## Pb₄MnTe₃O₁₄ [R-3m, #166], neutral O-site vacancy (V_O), under oxygen-rich conditions
ML-DFT-PBEsol results
energy of formation: 1.79 eV